# Surrogate-model predictions for materials that may not exist (not calculations)

We ran ML-r2SCAN on DyAl₇CdGa₆Re₄ (No. 156) (remark: 4f moments left out) and found that its fractional change in magnetic moment per fractional change in volume is 2.44.